Task: estimate the ML-r2SCAN meta-GGA result for Ra2LuPaO6 (Fm-3m).
Answer: predicted band gap 3.64 eV